These calculated values have been blurred a little, so none is exact

- rutile GeO2 (P42/mnm), Al at a site normally held by Ge and the Al_Ge substitutional defect on neighbouring sites: approximate HSE06 binding energy (positive if they attract) (Al_Ge(-1) + Al_Ge(0) → Al_Ge–Al_Ge(-1)) -0.15 eV
- corundum (Al2O3), N substituting for O directly beside the Zn-on-Al substitution: approximate HSE06 binding energy (positive if they attract) (between neutral defects) 0.81 eV